Estimates for ideal, clean interfaces

Fm-3m ZrN(100) on Pbcn BiVO4(010) was studied in ML-estimated r²SCAN+rVV10 (remark: this method failed a lab check: work of separation), where its interface separation energy equals 1.9 J/m^2.
a film of NiSb<sub>2</sub>(010) on ZrRu(110) was studied in ML-estimated r²SCAN+rVV10, where its interface separation energy equals 2.5 J/m^2.